Formula; Symmetry; System; Functional; Remark; (+/0) thermodynamic transition level above the valence band edge [eV]
YBiSe3; No. 11; Pb incorporated on the Bi sublattice (PbBi); ML-DD-RSH-CAM; further charges may be stable; 0.3
YBO2S; No. 36; Cl incorporated on the O sublattice (ClO); ML-r2SCAN with HSE06 band edges; further charges may be stable; 3.0
NaPrS2; No. 123; La incorporated on the Na sublattice (LaNa); ML-HSE; "further charges may be stable; 4f levels left out"; 2.5
Lu3ScO6; No. 148; Zr incorporated on the Lu sublattice (ZrLu); ML-r2SCAN with HSE06 band edges; further charges may be stable; 5.2
Sr6Y2Al4O15; No. 5; Fe incorporated on the Y sublattice (FeY); ML-r2SCAN with HSE06 band edges; further charges may be stable; 1.1
Cd3ZnO4; No. 31; interstitial O (O_i); ML-r2SCAN with HSE06 band edges; further charges may be stable; 0.8
InYO2(O2); Cm; N on O's site; ML-r2SCAN with HSE06 band edges; further charges may be stable; 1.7
TeO3; R-3c; As on O's site; ML-r2SCAN with HSE06 band edges; further charges may be stable; 2.5
K2LiInAs2; No. 64; Sc incorporated on the Li sublattice (ScLi); ML-HSE; further charges may be stable; 1.4
BaMg5Bi4; No. 164; Al incorporated on the Mg sublattice (AlMg); ML-r2SCAN+rVV10 with HSE06 band edges; further charges may be stable; 0.5
Y3Lu2N5O20; I41/a; O vacancy; ML-HSE; further charges may be stable; 1.7
Sr2CaSb2; No. 36; La incorporated on the Ca sublattice (LaCa); ML-HSE; further charges may be stable; 1.6
molybdenum ditelluride; No. 160; F incorporated on the Te sublattice (FTe); ML-r2SCAN+rVV10 with HSE06 band edges; further charges may be stable; 0.7
In2AsP; No. 115; S incorporated on the P sublattice (SP); ML-r2SCAN+rVV10 with HSE06 band edges; further charges may be stable; 0.9
spinel Sc2MgTe4; -; F incorporated on the Te sublattice (FTe); ML-r2SCAN+rVV10 with HSE06 band edges; further charges may be stable; 1.2
thorium nitride iodide; No. 129; Nb incorporated on the Th sublattice (NbTh); ML-HSE; further charges may be stable; 1.7
aluminum metaborate; No. 29; missing O atom (VO); ML-r2SCAN with HSE06 band edges; further charges may be stable; 3.5
Sr2NiS3; No. 62; Ni on the S site (NiS); ML-HSE; further charges may be stable; 1.0
ScPtSb; No. 216; Se incorporated on the Sb sublattice (SeSb); ML-r2SCAN with HSE06 band edges; further charges may be stable; 0.8
ScAl7N8; No. 8; Zr incorporated on the Sc sublattice (ZrSc); ML-r2SCAN with HSE06 band edges; further charges may be stable; 4.5
Mg2TeSe; No. 8; Ir incorporated on the Mg sublattice (IrMg); ML-HSE; further charges may be stable; 0.8
Ag2YInO4; No. 164; In on the Ag site (InAg); ML-r2SCAN with HSE06 band edges; further charges may be stable; 1.4
Tl2HfSe3; P21/m; F on Se's site; ML-HSE; further charges may be stable; 1.0
Ca6SnO8; No. 225; F incorporated on the O sublattice (FO); ML-HSE; further charges may be stable; 4.5
TiSnO4; No. 109; Nb incorporated on the Ti sublattice (NbTi); ML-HSE; further charges may be stable; 3.0
silica; No. 154; As incorporated on the Si sublattice (AsSi); ML-HSE; further charges may be stable; 4.4
In2SnO5; No. 63; H at an interstitial site (H_i); ML-DD-RSH-CAM; further charges may be stable; 4.3
orthorhombic ruthenium sesquisilicide; -; As incorporated on the Si sublattice (AsSi); ML-r2SCAN with HSE06 band edges; further charges may be stable; 1.1
Ca2PtSnO6; No. 14; Tm incorporated on the Ca sublattice (TmCa); ML-DD-RSH-CAM; "further charges may be stable; 4f levels left out"; 3.0
BaCa(CO3)F2; No. 156; O on the F site (OF); ML-r2SCAN with HSE06 band edges; further charges may be stable; 0.8
Al5Cd7BiP18; No. 1; P on the Cd site (PCd); ML-r2SCAN+rVV10 with HSE06 band edges; further charges may be stable; 0.8
CsCa2BSe7; No. 82; S incorporated on the Se sublattice (SSe); ML-r2SCAN+rVV10 with HSE06 band edges; further charges may be stable; 0.2